Approximate values: calculated results with some random noise added.

With the approximate r²SCAN+rVV10 with HSE06 band edges functional, the VBO (ZrNI − phosphorene) for the 2D heterostructure phosphorene/ZrNI (remark: this method failed a lab check: barrier for holes) works out to 0.4 eV.
Modelling the 2D heterostructure BiOCl/W0.25Mo0.75Se2 (remark: this method failed a lab check: barrier for holes) with approximate r²SCAN+rVV10 with HSE06 band edges, one finds that the VBO (Mo0.75W0.25Se2 − BiOCl) is 2.90 eV.
The approximate r²SCAN+rVV10 with HSE06 band edges result for the VBO (PtSSe − Mo0.5W0.5Te2) of the 2D heterostructure W0.5Mo0.5Te2/PtSSe (remark: this method failed a lab check: barrier for holes) is about -0.98 eV.
Approximate r²SCAN+rVV10 with HSE06 band edges puts the VBO (PtSe2 − WTeSe) for the 2D heterostructure WTeSe/PtSe2 (remark: this method failed a lab check: barrier for holes) at -0.33 eV.
Within approximate r²SCAN+rVV10 with HSE06 band edges, the VBO (ScOBr − BiOCl) for the 2D heterostructure BiOCl/ScOBr (remark: this method failed a lab check: barrier for holes) comes to about 0.05 eV.
Within the approximate r²SCAN+rVV10 with HSE06 band edges approximation, the VBO (MgPSe3 − MoS2) for the 2D heterostructure MoS2/MgPSe3 (remark: this method failed a lab check: barrier for holes) takes the value -0.09 eV.
Based on approximate r²SCAN+rVV10 with HSE06 band edges, the VBO (MoSi2N4 − LaOCl) for the 2D heterostructure LaOCl/MoSi2N4 (remark: this method failed a lab check: barrier for holes) is estimated at about 2.39 eV.
What does approximate r²SCAN+rVV10 with HSE06 band edges give for the VBO (Bi2Se3 − CaI2) of the 2D heterostructure CaI2/Bi2Se3 (remark: this method failed a lab check: barrier for holes)? about 0.71 eV.
For the 2D heterostructure ZrS3/GeH (remark: unreliable, as it has next to no gap; this method failed a lab check: barrier for holes), the VBO (GeH − ZrS3) at the approximate r²SCAN+rVV10 with HSE06 band edges level of theory is 1.38 eV.
Within approximate r²SCAN+rVV10 with HSE06 band edges, the VBO (SnS2 − ZrS3) for the 2D heterostructure ZrS3/SnS2 (remark: this method failed a lab check: barrier for holes) comes to about -0.96 eV.
The table lists the approximate r²SCAN+rVV10 with HSE06 band edges VBO (WSe2 − GeSe) for the 2D heterostructure GeSe/WSe2 (remark: this method failed a lab check: barrier for holes) as -0.4 eV.
Turning to the 2D heterostructure In2Se3-oct/HfNI (remark: unreliable, as it has next to no gap; this method failed a lab check: barrier for holes), the approximate r²SCAN+rVV10 with HSE06 band edges VBO (HfNI − In2Se3-oct) amounts to about 0.5 eV.
For a system consisting of the 2D heterostructure YOBr/WSeTe (remark: this method failed a lab check: barrier for holes), the approximate r²SCAN+rVV10 with HSE06 band edges VBO (WSeTe − YOBr) is about 3.28 eV.
Evaluating the VBO (PdSe2 − HfSSe) for the 2D heterostructure HfSSe/PdSe2 (remark: this method failed a lab check: barrier for holes) with approximate r²SCAN+rVV10 with HSE06 band edges gives 0.5 eV.
Modelling the 2D heterostructure PtO2/In2Se3-tet (remark: this method failed a lab check: barrier for holes) with approximate r²SCAN+rVV10 with HSE06 band edges, one finds that the VBO (In2Se3-tet − PtO2) is 2.6 eV.
